Rough figures, taken from calculations and perturbed at random

compound & symmetry & system & functional & remark & result \\
\hline
4H-silicon carbide & - & vanadium substitutional on Si next to a F substitutional on C & approximate HSE06 & - & transition level ε(-/0) measured down from the CBM 0.56 eV \\
α-aluminium oxide & No. 167 & Ge$_{\mathrm{Al}}$-F$_{\mathrm{O}}$ & approximate HSE06 & some electrons of F_O–Ge_Al(-4) may be the host's own; some electrons of Ge_Al(-3) may be the host's own & E$_b$ (isolated defects minus complex) for E$_F$ at the CBM 2.58 eV \\
silicon & - & N$_{\mathrm{i}}$-C$_{\mathrm{Si}}$ & approximate HSE06 & - & E$_b$ (isolated defects minus complex) for (C$_{\mathrm{Si}}$–N$_{\mathrm{i}}$)$^{0}$ formed from C$_{\mathrm{Si}}^{0}$ + N$_{\mathrm{i}}^{0}$ 0.52 eV \\
monoclinic hafnium dioxide & - & S$_{\mathrm{O}}$-Lu$_{\mathrm{Hf}}$ & approximate HSE06 & Lu_Hf–S_O(+7) may not be converged; S_O(+8) may not be converged; a level of Lu_Hf–S_O may be missing & E$_b$ (isolated defects minus complex) for (Lu$_{\mathrm{Hf}}$–S$_{\mathrm{O}}$)$^{7+}$ formed from Lu$_{\mathrm{Hf}}^{-}$ + S$_{\mathrm{O}}^{8+}$ 1.73 eV \\
low quartz (silicon dioxide) & - & Cu$_{\mathrm{i}}$-Mg$_{\mathrm{Si}}$ & approximate HSE06 & Mg_Si–Cu_i(0) can rearrange into a lower defect; Mg_Si–Cu_i can rearrange into a lower defect & E$_b$ (isolated defects minus complex) for (Mg$_{\mathrm{Si}}$–Cu$_{\mathrm{i}}$)$^{0}$ formed from Mg$_{\mathrm{Si}}^{-}$ + Cu$_{\mathrm{i}}^{+}$ 3.93 eV \\